Estimated by a model fitted to DFT

{"compound": "R32 Ni3S2(10-11) on Pa-3 RuS2(100)", "method": "surrogate r2SCAN+rVV10", "remark": "this method failed a lab check: work of separation", "work of separation (WoS) [J/m2]": 1.8}
{"compound": "cubic Cu3Au (100)/bcc Ta (110) interface", "method": "surrogate r2SCAN+rVV10", "work of separation (WoS) [J/m2]": 4.2}
{"compound": "hexagonal V2AlC (0001)/cubic ScAs (100) interface", "method": "surrogate r2SCAN+rVV10", "work of separation (WoS) [J/m2]": 3}
{"compound": "cubic RuAl (100)/tetragonal Cr5B3 (112) interface", "method": "surrogate r2SCAN+rVV10", "work of separation (WoS) [J/m2]": 5.8}
{"compound": "P3121 BaZnO2(10-12) on P42/ncm AuBr(001)", "method": "surrogate r2SCAN+rVV10", "work of separation (WoS) [J/m2]": 0.4}
{"compound": "Pd2Si (0001)/Ni (111) interface", "method": "surrogate r2SCAN+rVV10", "remark": "this method has passed no lab check, and failed one on pairs that react", "interfacial cleavage energy [J/m2]": 3.5}
{"compound": "fcc Ag (100)/orthorhombic Sr2Nb2O7 (010) interface", "method": "surrogate r2SCAN+rVV10", "remark": "this method failed a lab check: work of separation", "work of separation (WoS) [J/m2]": 0.6}
{"compound": "Pm-3n Cr3Si(111) on P-3m1 TiTe2(0001)", "method": "surrogate r2SCAN+rVV10", "work of separation (WoS) [J/m2]": 2.1}
{"compound": "cubic Ge (110)/cubic NaCl (110) interface", "method": "surrogate r2SCAN+rVV10", "work of separation (WoS) [J/m2]": 0.6}
{"compound": "P4/mbm Ta3B2(100) on P63/mmc Be(0001)", "method": "surrogate r2SCAN+rVV10", "work of separation (WoS) [J/m2]": 4.3}
{"compound": "cubic CsHgF3 (110)/monoclinic Ga2Se3 (010) interface", "method": "surrogate r2SCAN+rVV10", "work of separation (WoS) [J/m2]": 0.8}
{"compound": "cubic NaCl (110)/orthorhombic Sr2Nb2O7 (010) interface", "method": "surrogate r2SCAN+rVV10", "work of separation (WoS) [J/m2]": 0.7}